Surrogate-model predictions

We ran surrogate r²SCAN+rVV10 on Fm-3m AgBr(110) on F-43m HfPdSn(110) and found that its work of separation W_sep is 1.57 J/m2.